Estimates for ideal, clean interfaces

ML-predicted r²SCAN+rVV10 predicts that P4/mbm Mo3B2(100) covered by P-3m1 Ag2F(01-11) has a work of separation of 2.6 J/m^2.

ML-predicted r²SCAN+rVV10 gives R-3c Ga2O3(01-12) covered by Pmmn Cu3Sn(100) (remark: this method failed a lab check: work of separation) a work of separation of 1.21 J/m^2.

ML-predicted r²SCAN+rVV10 predicts that P-3m1 ZrSe2(0001) covered by P6_3/mmc Hf2S(10-12) (remark: this method failed a lab check: work of separation) has a work of separation of 1.95 J/m^2.

ML-predicted r²SCAN+rVV10 gives Pnma TiSi(001) on Fm-3m PtSn2(110) a work of separation of 1.76 J/m^2.